Machine-learning estimates, not calculations

When the WTe₂ (001)/CaTi₂O₄ (010) interface is calculated with estimated r2SCAN+rVV10, the ideal work of separation (W_sep) is 0.8 J/m^2.
We ran estimated r2SCAN+rVV10 on the MoP (0001)/ZrAl₃ (001) interface and found that its ideal work of separation (W_sep) is 4.9 J/m^2.
When the CuGaSe₂ (101)/WSe₂ (0001) interface is calculated with estimated r2SCAN+rVV10, the ideal work of separation (W_sep) is 0.2 J/m^2.
We ran estimated r2SCAN+rVV10 on the LiZnN (110)/PbSe (110) interface and found that its ideal work of separation (W_sep) is 0.9 J/m^2.
We ran estimated r2SCAN+rVV10 on the Bi₂Ir₂O₇ (110)/NdAlO₃ (11-20) interface (remark: this method failed a lab check: work of separation) and found that its ideal work of separation (W_sep) is 1.8 J/m^2.
We ran estimated r2SCAN+rVV10 on Fm-3m VH2(110) on Fm-3m Ni(111) and found that its ideal work of separation (W_sep) is 3.6 J/m^2.
We ran estimated r2SCAN+rVV10 on P-6m2 NbN(10-12) on Pm-3m PrHg(110) and found that its ideal work of separation (W_sep) is 3.1 J/m^2.
When the BaMoO₃ (100)/HoTl (100) interface is calculated with estimated r2SCAN+rVV10, the ideal work of separation (W_sep) is 3.4 J/m^2.
When P-62m TaN(10-11) on Fd-3m YRh2(110) is calculated with estimated r2SCAN+rVV10, the ideal work of separation (W_sep) is 3.2 J/m^2.
When the β-W (110)/OsAl₂ (101) interface is calculated with estimated r2SCAN+rVV10 (remark: this method failed a lab check: work of separation), the ideal work of separation (W_sep) is 4.5 J/m^2.
We ran estimated r2SCAN+rVV10 on the PbF₂ (111)/GaS (0001) interface and found that its ideal work of separation (W_sep) is 0.3 J/m^2.
We ran estimated r2SCAN+rVV10 on P4/mmm FePt(001) on I4/m Zr5Te4(110) and found that its ideal work of separation (W_sep) is 2.1 J/m^2.
When Fd-3m HfMo2(110) on P4/mmm CoPt(100) is calculated with estimated r2SCAN+rVV10, the ideal work of separation (W_sep) is 5.4 J/m^2.
We ran estimated r2SCAN+rVV10 on the TaNi₃ (100)/GeSe (100) interface (remark: this method failed a lab check: work of separation) and found that its ideal work of separation (W_sep) is 2 J/m^2.
When the PdP₂O₆ (010)/AuBr (001) interface is calculated with estimated r2SCAN+rVV10, the ideal work of separation (W_sep) is 0.2 J/m^2.
We ran estimated r2SCAN+rVV10 on the Ti (10-10)/KCl (100) interface (remark: this method failed a lab check: work of separation) and found that its ideal work of separation (W_sep) is 0.8 J/m^2.
We ran estimated r2SCAN+rVV10 on the YPd₃ (110)/ilmenite-type CaSnO₃ (10-14) interface (remark: this method failed a lab check: work of separation) and found that its ideal work of separation (W_sep) is 2 J/m^2.
We ran estimated r2SCAN+rVV10 on the Sr₂Nb₂O₇ (010)/Th₂N₂Te (103) interface and found that its ideal work of separation (W_sep) is 0.9 J/m^2.
We ran estimated r2SCAN+rVV10 on the PmPo (100)/InSb (110) interface (remark: this method failed a lab check: work of separation) and found that its ideal work of separation (W_sep) is 0.9 J/m^2.
We ran estimated r2SCAN+rVV10 on the Ni₃Si (111)/YSe (100) interface and found that its ideal work of separation (W_sep) is 2.3 J/m^2.
We ran estimated r2SCAN+rVV10 on RuAl (110)/Nb₂C (0001) (remark: this method has passed no lab check, and failed one on pairs that react) and found that its separation work is 5 J/m^2.
When Rh(001) on O-ended PtCoO2(0001) (delafossite structure) is calculated with estimated r2SCAN+rVV10 (remark: this method has passed no lab check, and failed one on pairs that react), the separation work is 3.2 J/m^2.
We ran estimated r2SCAN+rVV10 on the CuMnAs (001)/Nb₃Sn (111) interface and found that its ideal work of separation (W_sep) is 3.4 J/m^2.
When the Ti₃AlC₂ (0001)/Hf (10-10) interface is calculated with estimated r2SCAN+rVV10, the ideal work of separation (W_sep) is 3.8 J/m^2.